Approximate values from a learned model for real and hypothetical materials (not calculations).

tetragonal MgCa$_2$Be$_3$Te$_6$ (space group P4/mnc, tetragonal) | ML-HSE06 | predicted band gap: 1.95 eV
tetragonal Sc$_2$Pd$_7$In (space group P-4m2, tetragonal) | ML-HSE06 | predicted band gap: 0.00 eV
RhCs2Cl6 (space group R-3) | ML-HSE06 | predicted band gap: 1.05 eV
monoclinic Cs$_2$KLu$_3$Be$_3$Se$_9$ (space group Pm, monoclinic) | ML-DD-RSH-CAM with spin-orbit coupling | predicted band gap: 3.29 eV
monoclinic Sc$_2$Pt$_3$Al$_5$ (space group P2/m, monoclinic) | ML-HSE06 | predicted band gap: 0.00 eV
orthorhombic VPtNi (space group Pbam, orthorhombic) | ML-HSE06 | predicted band gap: 0.00 eV
orthorhombic VSiNO (space group Pmc2$_1$, orthorhombic) | ML-HSE06 | predicted band gap: 0.22 eV
tetragonal Ag$_2$(PH$_3$)$_4$SeO$_4$ (space group P-42$_1$c, tetragonal) | ML-HSE06 | predicted band gap: 4.07 eV
ZrTa2FeTe2S4 (space group P312) | ML-HSE06 | predicted band gap: 0.00 eV
Li4NiFe3(PO4)4 (space group Pm) | ML-HSE06 | predicted band gap: 3.24 eV
monoclinic MnSn$_2$F$_6$ (space group C2/c, monoclinic) | ML-HSE06 | predicted band gap: 4.34 eV
orthorhombic Cs$_7$EuTi$_3$Mo$_9$P$_4$O$_{48}$ (space group Ima2, orthorhombic) | ML-HSE06 | predicted band gap: 2.64 eV
monoclinic BaCa$_2$MgGe$_2$O$_8$ (space group C2/m, monoclinic) | ML-HSE06 | predicted band gap: 5.62 eV
cubic praseodymium stannate (space group P-43m, cubic) | ML-HSE06 (remark: 4f levels left out) | predicted band gap: 4.13 eV
rhombohedral K$_4$CsH$_5$ (space group R-3m, rhombohedral) | ML-HSE06 | predicted band gap: 3.92 eV
cubic K$_2$LuNpO$_6$ (space group Fm-3m, cubic) | ML-HSE06 | predicted band gap: 2.93 eV
CsEr5S8 (space group C2/m) | ML-HSE06 (remark: 4f levels left out) | predicted band gap: 3.01 eV
hexagonal SrYO(BO$_3$) (space group P-62m, hexagonal) | ML-HSEsol | predicted band gap: 5.33 eV
Cd5TeSe4 (space group P3m1) | ML-G0W0 with spin-orbit coupling | predicted band gap: 0.93 eV
triclinic C$_{12}$H$_{32}$O$_{22}$Yb$_2$ (space group P-1, triclinic) | ML-DD-RSH-CAM with spin-orbit coupling | predicted band gap: 7.77 eV
orthorhombic CaSe$_2$ (space group Pbca, orthorhombic) | ML-HSE06 | predicted band gap: 1.77 eV
BaGe2P2 (space group P42mc) | ML-HSE06 | predicted band gap: 1.17 eV
monoclinic Ca$_6$Bi$_2$AsP (space group P2$_1$/c, monoclinic) | ML-HSE06 | predicted band gap: 1.39 eV
monoclinic V$_2$CrGe$_4$As$_3$O$_8$ (space group C2/c, monoclinic) | ML-HSE06 | predicted band gap: 0.83 eV
triclinic H$_{14}$GeC$_4$Sb$_2$F$_6$ (space group P-1, triclinic) | ML-HSE06 | predicted band gap: 4.77 eV
monoclinic LaOsO$_4$ (space group P2$_1$/c, monoclinic) | ML-HSE06 | predicted band gap: 2.12 eV
orthorhombic Fr$_8$Hg$_2$Ru$_2$W$_2$O$_{17}$ (space group Pmma, orthorhombic) | ML-DD-r2SCANH with spin-orbit coupling | predicted band gap: 3.23 eV
Nb4GaC2 (space group P63/mmc) | ML-HSE06 | predicted band gap: 0.00 eV
monoclinic HoLu$_7$Ta$_8$O$_{32}$ (space group C2, monoclinic) | ML-HSE06 (remark: 4f levels left out) | predicted band gap: 5.95 eV
monoclinic CsTlLa$_4$Ta$_2$W$_4$O$_{24}$ (space group C2, monoclinic) | ML-PBE0 | predicted band gap: 5.23 eV
rhombohedral Lu$_4$B$_4$O$_{11}$F$_2$ (space group R3, rhombohedral) | ML-HSE06 | predicted band gap: 7.04 eV
trigonal Rb$_3$NaCu$_2$F$_9$ (space group P-3m1, trigonal) | ML-HSE06 | predicted band gap: 0.17 eV